According to ML-r2SCAN, Mg8PtSi2 [C2/m] has a G of 31.4 GPa. At the ML-r²SCAN+rVV10 level, HfK4S4 [P-1] shows a G of 8.7 GPa. According to ML-r2SCAN, Cu2Ga2InTcZr5 [Cmcm] has a G of 54 GPa. At the ML-r2SCAN level, Ac4N5Ta [I4/m] shows a G of 62 GPa. According to ML-r²SCAN+rVV10, B6BeCa2P3 [Cmc21] has a G of 87 GPa. According to ML-LDA, Y4PtCo3 [Pmm2] has a G of 30.8 GPa. According to ML-r2SCAN, Ba4Ti2In3Ag4Pt2 [Pm] has a G of 16.2 GPa. At the ML-PBEsol level, Ge3Ti2Zr3 [P63/mcm] shows a G of 85 GPa.